{"formula": "(201) CuTa2O6 surface", "sg": "No. 14", "xc": "ML-DFT-r2SCAN", "surface energy per unit area [J m-2]": 1.04}